Surrogate-model predictions

In0.5Ga0.5As, with In and Ga in alternate (001) planes (the real alloy is mostly random), 1NN complex of one Nb atom in place of a host In atom with a single Ni atom replacing Ga by estimated HSE06 (remark: shallow levels aren't counted) => +1/-1 ionization level above the VBM 0.5 eV
α-quartz SiO2, complex of a C_i interstitial and a Li atom at an interstitial site by estimated HSE06 (remark: shallow levels aren't counted) => location of ε(+1/0) above the valence band edge 3.97 eV
zinc-blende GaAs (F-43m), Zn on Ga's site next to interstitial vanadium (V, which isn't a vacancy) by estimated HSE06 (remark: shallow levels aren't counted) => ε(0/+) − E_v 0.77 eV
diamond, B_C-Ni_C complex by estimated HSE06 (remark: shallow levels aren't counted) => thermodynamic -2/-3 level above the valence band 5.05 eV